Surrogate-model predictions

ML-estimated HSE06 gives a complex of a vacancy left by a missing Zr atom and the Ag-on-Zr substitution at nearest-neighbour separation in monoclinic ZrO2 a charge-conserving binding energy for Ag_Zr(-3) + v_Zr(-2) → Ag_Zr–v_Zr(-5) of 0.03 eV.